Approximate values from a learned model (not simulated directly).

## amorphous Ca43P24S33
ML-r2SCAN+rVV10 results
remark: a learned potential made the glass
mean coordination: 6.4

## amorphous Ti86H5Si7O2 at 3.112 g/cm³
ML-r2SCAN+rVV10 results
remark: a learned potential made the glass; the potential biases the coordination
mean coordination: 8.7

## amorphous Si0.09B0.67N0.24 (mass density 2.542 g cm⁻³)
ML-r2SCAN+rVV10 results
remark: a learned potential made the glass; the potential biases the coordination
mean coordination: 4.5

## amorphous Fe42Ta14N22Y22
ML-DFT-r2SCAN results
remark: a learned potential made the glass
mean coordination: 10.6